Surrogate-model predictions

Formula  Method  Remark  Work of separation W_sep [J/m^2]
P63/mmc Ru2B3(10-12) with a Pmmn RuB2(001) overlayer  ML-predicted r²SCAN+rVV10  -  4.9
C2/m TaAs2(10-1) with a P63/mmc Pt2Si3(0001) overlayer  ML-predicted r²SCAN+rVV10  -  1.5
Fm-3m Cu(111) with an I4/mmm In(001) overlayer  ML-predicted r²SCAN+rVV10  -  2.1
Ga(010)/Ta-ended TaN(10−12) (tungsten carbide type) stack  ML-predicted r²SCAN+rVV10  this method has passed no lab check, and failed one on pairs that react  3.4
C2/m Ga2O3(100) with a Fm-3m RbH(110) overlayer  ML-predicted r²SCAN+rVV10  -  1
Fm-3m KBr(100) with a P63/mmc Ru(10-11) overlayer  ML-predicted r²SCAN+rVV10  this method failed a lab check: work of separation  0.7
Pmmm KAuO2(001) on P-3m1 Hf2N2S(0001)  ML-predicted r²SCAN+rVV10  -  0.3
Fm-3m MgO(100) with a Pm-3n W(110) overlayer  ML-predicted r²SCAN+rVV10  this method failed a lab check: work of separation  1
F-43m CdS(110) with a Fddd Sc2Te3(001) overlayer  ML-predicted r²SCAN+rVV10  -  1
I-42d CuAlTe2(110) with an Im-3m Ta(110) overlayer  ML-predicted r²SCAN+rVV10  this method failed a lab check: work of separation  2.3
R-3m Ba2NF(10-14) with a Fm-3m LuS(100) overlayer  ML-predicted r²SCAN+rVV10  this method failed a lab check: work of separation  0.8
R-3m CdCl2(0001) on P3121 AlAsO4(0001)  ML-predicted r²SCAN+rVV10  -  0.3
Fddd TiSi2(111) with a P63/mmc Hf(10-10) overlayer  ML-predicted r²SCAN+rVV10  -  3.8
Pb(001)/ZrO2-ended cubic perovskite-structured BaZrO3(001) stack  ML-predicted r²SCAN+rVV10  this method failed a lab check: a work of adhesion's change between two substrates  0.5
Fm-3m Pt(111) with an I4/mcm Hf2Ge(112) overlayer  ML-predicted r²SCAN+rVV10  -  5.1
Cmcm ZrGe2(021) on I-42d CuGaSe2(110)  ML-predicted r²SCAN+rVV10  this method failed a lab check: work of separation  1
I4/mmm TiGa3(101) with a Fd-3m NdPt2(100) overlayer  ML-predicted r²SCAN+rVV10  -  3.2
Pm-3m ScPt3(100) on Cmcm Sr2Ta2O7(010)  ML-predicted r²SCAN+rVV10  this method failed a lab check: work of separation  1.3
Fm-3m Pt(100) on P4/mmm MnGa(001)  ML-predicted r²SCAN+rVV10  -  6.3
R-3m AgScO2(01-12) with a Pm-3m PaIr3(100) overlayer  ML-predicted r²SCAN+rVV10  this method failed a lab check: work of separation  2.2
Fd-3m Si(110) with a Pm-3m TiRu(110) overlayer  ML-predicted r²SCAN+rVV10  this method failed a lab check: work of separation  4.1
P63/mmc Hf3Al3C5(0001) with a P63mc MoN(11-20) overlayer  ML-predicted r²SCAN+rVV10  -  3.5
R-3 La4Ti3O12(0001) on Fm-3m Rb2Se(111)  ML-predicted r²SCAN+rVV10  -  1
Pm-3m CoAl(100) with a Cmcm NbB(010) overlayer  ML-predicted r²SCAN+rVV10  -  5.5